# Values estimated by a neural network for materials that may not exist

Task: estimate the ML-r²SCAN result for GaPd4 (space group I4/m).
Answer: Poisson ratio 0.388

Q: What does ML-r²SCAN give for ZrPdCu (space group P4/mcc)?
A: The reflectivity (550 nm) is 47.7 %.